ML-r2SCAN predicts that As2 Ge5 Te13 (Amm2) has a shear modulus of 11.0 GPa.
ML-HSE06 + spin-orbit coupling gives In0.9375Al0.0625As0.5625P0.4375/GaAs0.25Sb0.75 on InAs(110) (remark: this method failed a lab check) an electron barrier from the first layer into the second of 0.37 eV.
ML-r2SCAN gives Co6 Pt5 Sn3 V18 (Imma) a shear modulus of 89 GPa.
ML-r2SCAN+rVV10 with HSE06 band edges predicts that Rh(001) on SrSnO3(001) (orthorhombic perovskite structure) has an electron barrier of 0.61 eV.